compound & space group & method & remark & result \\
\hline
Nb6GeN3 & P21/m, monoclinic & ML-r2SCAN & - & estimated bandgap energy 0.00 eV \\
amorphous Ti25Ge4.7Si3.7O66.7 & - & ML-r2SCAN+rVV10 & a learned potential made the glass & mass density ρm 3.72 g/cm3 \\